ML estimates for materials that may not exist

Compound	Space group	Method	Cohesive energy E_c [eV atom⁻¹]
rhombohedral Be5S4Se	R3m, No. 160	ML-r2SCAN	4.48
monoclinic Mn3Pt8W16Y9	P2/m, No. 10	ML-r2SCAN	6.60
CaLaPd5P2	P4/mmm	ML-r2SCAN	4.69
orthorhombic F2OTi	Immm, No. 71	ML-r2SCAN+rVV10	5.93
AlNi3	Pm-3m	ML-r2SCAN	4.76
TiRhCuGe	F-43m	ML-r2SCAN	4.96
orthorhombic Br4Cs3K	Cmmm, No. 65	ML-r2SCAN+rVV10	3.13
cubic Ca4Ir7P6	Im-3m, No. 229	ML-r2SCAN	5.50
tetragonal Au2InMg3	P4/mmm, No. 123	ML-r2SCAN	2.83
monoclinic AlInMgS4	P2/m, No. 10	ML-r2SCAN+rVV10	4.13
tetragonal AgGe2Sc	P4/mmm, No. 123	ML-r2SCAN	3.89
TiZrGe2	P2/c	ML-r2SCAN	5.29